Task: estimate the ML-r²SCAN result for Sr2Nb2O7 in Ima2 (remark: without LO-TO splitting).
Answer: highest optical phonon frequency at Γ 866 cm^-1

Task: estimate the ML-r2SCAN+rVV10 result for Cs3Sc2H9 in R-3c (remark: without LO-TO splitting).
Answer: highest optical phonon frequency at Γ 1492 cm^-1